A fitted model's guesses for materials that may not exist (not simulated directly):

When GaCoPu (space group P6̄2m) is calculated with ML-r2SCAN meta-GGA, the current spin polarization is -36 %.
We ran ML-r²SCAN+rVV10 on IrAg₆Sb₂ (space group P6̄2m) and found that its current spin polarization is 17 %.
When PaCe₂La₃P₆ (space group C2/m) is calculated with ML-r²SCAN+rVV10, the current spin polarization is -23 %.
We ran ML-r2SCAN meta-GGA on Pt₃CuGa₄In₃Mg (space group Cmmm) and found that its current spin polarization is 14 %.
We ran ML-r2SCAN meta-GGA on Co₆Fe₂N (space group Fm3̄m) and found that its current spin polarization is 27 %.
We ran ML-r2SCAN meta-GGA on ZnMnCaP (space group P4/nmm) and found that its current spin polarization is 7 %.
When RhRuScGe (space group F4̄3m) is calculated with ML-r2SCAN meta-GGA, the current spin polarization is 17 %.
When Ir2VSe4 (space group C2/m) is calculated with ML-r2SCAN meta-GGA, the current spin polarization is 26 %.
When TiNi3Sc (space group Cm) is calculated with ML-r2SCAN meta-GGA, the current spin polarization is 4 %.
We ran ML-r2SCAN meta-GGA on Hf4Mn2Li3C3 (space group Fmmm) and found that its current spin polarization is 10 %.
When LaMnCuSi2 (space group I-4m2) is calculated with ML-r2SCAN meta-GGA, the current spin polarization is 47 %.
We ran ML-r2SCAN meta-GGA on IrY₃ (space group Cmcm) and found that its current spin polarization is 5 %.
When RhOs₅NiGa₄Ti₇ (space group P4/mmm) is calculated with ML-r2SCAN meta-GGA, the current spin polarization is 7 %.
We ran ML-r2SCAN meta-GGA on Sr5Ni2Ta (space group I4/mcm) and found that its current spin polarization is -9 %.
When Ca3YAlGe3Ru2 (space group R3m) is calculated with ML-r2SCAN meta-GGA, the current spin polarization is 3 %.
We ran ML-r2SCAN meta-GGA on Au₄TaV (space group F4̄3m) and found that its current spin polarization is -10 %.
We ran ML-r2SCAN meta-GGA on Bi₂Ni₃AlS₆ (space group Cc) and found that its current spin polarization is -43 %.
When Mn₂NbTi (space group P4/mmm) is calculated with ML-r2SCAN meta-GGA, the current spin polarization is -29 %.
We ran ML-r2SCAN meta-GGA on Co₆V₅Mg (space group Immm) and found that its current spin polarization is 70 %.
We ran ML-r2SCAN meta-GGA on TiCrIGa (space group F4̄3m) and found that its current spin polarization is -34 %.
We ran ML-r2SCAN meta-GGA on GaCo₂Fe₂V₂Si (space group P4̄m2) and found that its current spin polarization is 84 %.
When U2Ta3Co2Ni6Pd3 (space group Pm) is calculated with ML-r2SCAN meta-GGA, the current spin polarization is -21 %.
When EuOBr (space group P4/nmm) is calculated with ML-r²SCAN+rVV10, the current spin polarization is 100 %.
We ran ML-r2SCAN meta-GGA on Pd₁₂Fe₃Mn (space group P4/mmm) and found that its current spin polarization is 59 %.
We ran ML-r2SCAN meta-GGA on Rh₅FeAg₄ (space group P4/mmm) and found that its current spin polarization is 24 %.
When Co2MnNi (space group P4mm) is calculated with ML-r2SCAN meta-GGA, the current spin polarization is 67 %.
We ran ML-r2SCAN meta-GGA on Fe3In2 (space group P-1) and found that its current spin polarization is 80 %.
When AlBiFeB₂ (space group Amm2) is calculated with ML-r2SCAN meta-GGA, the current spin polarization is 14 %.
When Co₃Cr₄Sc₂C₃ (space group C2/c) is calculated with ML-r2SCAN meta-GGA, the current spin polarization is 7 %.
We ran ML-r2SCAN meta-GGA on Rh₃Ir₂Sr (space group P6/mmm) and found that its current spin polarization is 5 %.
We ran ML-r²SCAN+U on Mn₂AcBa₃O₈ (space group Amm2) and found that its current spin polarization is 100 %.
We ran ML-r2SCAN meta-GGA on TaCoNiPt (space group Pmmm) and found that its current spin polarization is -2 %.